Estimates for ideal, clean interfaces

Formula; Method; Work of separation [J/m²]
Fm-3m Ag(100) on C2/m Nb2Se(001); ML-r2SCAN+rVV10; 1.3
P63/mmc Cr2AlC (0001) with a P63/mcm Zr5Al3C (0001) overlayer; ML-r2SCAN+rVV10; 4.37